{"formula": "Al2Pu2I", "sg": "P6_3/mmc, no. 194", "xc": "ML-r2SCAN+rVV10", "elastic anisotropy index Aᵁ": 0.35}
{"formula": "Au2CdF8", "sg": "I422, no. 97", "xc": "ML-r2SCAN", "elastic anisotropy index Aᵁ": 0.40}